Properties predicted by machine learning for materials that may not exist (not simulated directly)

ML-r2SCAN predicts that the (10-14) facet of Hf2Ta2C3 in R-3m has an E_vac − EF of 3.8 eV. ML-r2SCAN predicts that the (011) facet of Sc6Mn2Sn in Immm has an E_vac − EF of 3.5 eV. ML-r²SCAN+rVV10 predicts that the (10-1) facet of SrHf3S6 in C2/m has an E_vac − EF of 3.8 eV. ML-r2SCAN predicts that the (111) facet of ordered Ba0.5Ca0.5Zn5 in Pmmm has an E_vac − EF of 3.3 eV. ML-r2SCAN gives the (10-11) surface of Zr2VAl3 in P63/mmc an E_vac − EF of 3.9 eV. ML-r2SCAN predicts that the (103) facet of CaMg3PdRh3 in I4/mmm has an E_vac − EF of 3.6 eV. ML-r2SCAN predicts that the (2-11) facet of CoAu2Te5 in P-1 has an E_vac − EF of 4.9 eV. ML-PBEsol gives the (221) surface of Sc3Fe15B8C3 in Cmce an E_vac − EF of 4.4 eV. ML-r2SCAN gives the (10-10) surface of Mn3Si4Ni2Ge6Pd15 in P321 an E_vac − EF of 4.6 eV. ML-r²SCAN+rVV10 predicts that the (20-1) facet of Sr8Ag2N in C2/m has an E_vac − EF of 2.8 eV. ML-PBEsol gives the (001) facet of α-NbPt3 an E_vac − EF of 5.3 eV. ML-r2SCAN gives the (100) facet of LaZn2 in Fd-3m an E_vac − EF of 3.1 eV. ML-r2SCAN gives the (201) facet of PdPt in P4/mmm an E_vac − EF of 5.2 eV. ML-r2SCAN predicts that the (210) facet of La2Al in Pnma has an E_vac − EF of 3.1 eV. ML-r2SCAN gives the (210) surface of TaTi in Pm-3m an E_vac − EF of 3.9 eV. ML-r2SCAN predicts that the (100) facet of KNb2Te4 in C2/m has an E_vac − EF of 1.9 eV.